Properties predicted by machine learning for real and hypothetical materials

Crystal & Space group & System & Functional & Remark & Result \\
\hline
Nb$_3$Ir contact on AlGaSb$_2$(001) & - & - & ML-r2SCAN & - & interface energy 0.90 J/m² \\
La$_3$Ni$_5$Bi$_2$S$_{15}$ & Cmcm, orthorhombic & - & ML-r2SCAN & - & bulk modulus 68 GPa \\
Rh$_3$Al/Al$_2$O$_3$ gate stack & - & - & ML-r2SCAN & a learned potential made the glass; this method failed a lab check & effective work function 4.62 eV \\
Pr4Si3S12 & R3c & Mg on S's site & ML-HSE06 & further charges may be stable; 4f levels left out & transition level above valence band (+1/0) 2.49 eV \\
Sc$_3$Al$_5$O$_{12}$ (0001) surface & R$\bar{3}$, rhombohedral & - & ML-r2SCAN & - & surface energy 1.59 J/m2 \\
FeNi$_2$As$_2$H$_4$C$_4$O$_{10}$ & P$\bar{4}$2m, tetragonal & - & ML-HSE06 & - & predicted band gap 2.82 eV \\
a-SiO$_2$–TiO$_2$ (76 mol% SiO$_2$, 24 mol% TiO$_2$) & - & - & ML-r²SCAN+rVV10 & a learned potential made the glass & formation energy -3.03 eV/atom \\
Pb3Mo2O9 & R-3m & - & ML-r²SCANh & - & electronic permittivity 5.82 \\
Sr$_9$Zn$_2$Si$_2$Bi$_3$As$_7$ & P$\bar{1}$, triclinic & - & ML-r2SCAN & - & electronic permittivity by r2SCAN 10.2 \\
Ac2Si2S7 & Pc & - & ML-r²SCAN and r²SCAN+rVV10 & - & electronic permittivity 5.22 \\
C$_{14}$H$_{18}$Br$_2$B$_2$Se$_2$ & P2$_1$/c, monoclinic & - & ML-r²SCAN+rVV10 & - & hole mass 4.8 m_e \\
Sc$_4$In$_4$Te$_3$S$_3$ (201) surface & Pnnm, orthorhombic & - & ML-r²SCAN+rVV10 & - & surface energy 0.59 J/m2 \\